Estimates, from a fitted model

# ML-estimated fundamental band gap [eV]
TiAsIr: 1.5
Tb2Te3: 0.76
CuAl₀.₉Ga₀.₁O₂: 3.4
MoS₁.₉₄Se₀.₀₆: 1.8
Y₃AlS₆: 3.1
AlGa₃N₃.₈Pd₀.₂: 3.1
AgAs₀.₁₁Ga₀.₈₉S₁.₈₈Se₀.₁₂: 2.5
Ba₄V₆ClO₂₁: 2.8
Ga₀.₉₉Hg₀.₀₁Sb₀.₉Te₀.₁: 0.70
Cd3SmInS6: 2.2
Ba₀.₉₂Sr₀.₀₈Sc₂S₄: 2.3
orthorhombic SnS₀.₂O₀.₈ (Pnma): 1.2
MgFeSeO: 1.9
rhombohedral LiPrTe₃O₈ (R-3): 3.7
BaMgTeF: 2.4
Rb₁.₅₆Co₁.₁Ti₆.₉O₁₆: 2.1
CaHg₂N₂: 1.1
Sr₃P₂: 1.4
BaBiCuSe3: 1.0
BS₀.₀₃N₀.₉₇: 5.6
Na2SrSn0.03Ge0.97Se4: 2.7
LaSbS₂I₂: 2.1
Sr0.8Ba0.2O: 4.9
rhombohedral CsO₂Tl (R-3m): 2.3